Estimated by a model fitted to DFT

Calculations on hexagonal TiB2(0001) deposited on hexagonal Ru2B3(10-11) with ML-estimated r2SCAN+rVV10 yield a work of separation per unit area of 6.3 J m⁻². Calculations on the Fe(110)–wolframite-type MgWO4(−111) interface with ML-estimated r2SCAN+rVV10 (remark: this method failed a lab check: a work of adhesion's change between two substrates) yield an interface separation energy of 1.6 J m⁻². With ML-estimated r2SCAN+rVV10, we obtain for cubic HfC(100) deposited on cubic HfW2(100) a work of separation per unit area of 3.8 J m⁻². Calculations on α-Ti3AlC2(0001) deposited on orthorhombic Ge2ON2(010) with ML-estimated r2SCAN+rVV10 (remark: this method failed a lab check: work of separation) yield a work of separation per unit area of 4.9 J m⁻². With ML-estimated r2SCAN+rVV10, we obtain for orthorhombic PdSi(011) deposited on orthorhombic PdGe(011) a work of separation per unit area of 2.6 J m⁻². Calculations on Pm-3m HfRu(110) on C2/c Ta2O5(110) with ML-estimated r2SCAN+rVV10 (remark: this method failed a lab check: work of separation) yield a work of separation per unit area of 2.1 J m⁻². Calculations on tetragonal YSi2(103) deposited on rutile CoF2(100) with ML-estimated r2SCAN+rVV10 (remark: this method failed a lab check: work of separation) yield a work of separation per unit area of 1.1 J m⁻². Calculations on the Pd(001)–C40-type VSi2(0001) interface with ML-estimated r2SCAN+rVV10 (remark: this method has passed no lab check, and failed one on pairs that react) yield an interface separation energy of 4.5 J m⁻².